Estimates for ideal, clean interfaces

R-3c InF3(01-12) on Pmc21 ScAlN2(100) [wurtzite (11-20)] | ML-predicted r2SCAN+rVV10 | work of separation (WoS) 2.89 J m-2
VH₂(111)/Ti₃B₄(001) interface | ML-predicted r2SCAN+rVV10 | work of separation (WoS) 2.94 J m-2
Ni₃N(0001)/TlBiTe₂(01-12) interface | ML-predicted r2SCAN+rVV10 (remark: this method failed a lab check: work of separation) | work of separation (WoS) 2.01 J m-2
Pt₆Si₅(001)/trigonal La₂O₃(0001) interface | ML-predicted r2SCAN+rVV10 (remark: this method failed a lab check: work of separation) | work of separation (WoS) 1.61 J m-2
Immm Ti3B4(001) on Pm-3m LuMg(111) | ML-predicted r2SCAN+rVV10 | work of separation (WoS) 2.34 J m-2
SrAs(10-10)/Ge₃N₄(10-10) interface | ML-predicted r2SCAN+rVV10 | work of separation (WoS) 2.94 J m-2
TiB₂(0001)/Mo₂C(101) interface | ML-predicted r2SCAN+rVV10 | work of separation (WoS) 5.2 J m-2
LaTe(100)/Zr₃GeO₈(001) interface | ML-predicted r2SCAN+rVV10 (remark: this method failed a lab check: work of separation) | work of separation (WoS) 1.63 J m-2
PdGa(110)/Sr₂Nb₂O₇(010) interface | ML-predicted r2SCAN+rVV10 (remark: this method failed a lab check: work of separation) | work of separation (WoS) 0.89 J m-2
Bi₄Se₃(0001)/RbLuO₂(10-14) interface | ML-predicted r2SCAN+rVV10 (remark: this method failed a lab check: work of separation) | work of separation (WoS) 0.42 J m-2
Hf(10-10)/Zr₉S₂(001) interface | ML-predicted r2SCAN+rVV10 | work of separation (WoS) 3.68 J m-2
TaN(10-10) [P-62m]/LiC(101) interface | ML-predicted r2SCAN+rVV10 (remark: this method failed a lab check: work of separation) | work of separation (WoS) 2.12 J m-2